Machine-learning estimates, not calculations

| crystal | theory | remark | work of separation [J/m²] |
|---|---|---|---|
| IrSi(011) [Pnma]/LaSeF(0001) [P6_3/mmc] stack | estimated r2SCAN+rVV10 | this method failed a lab check: work of separation | 0.96 |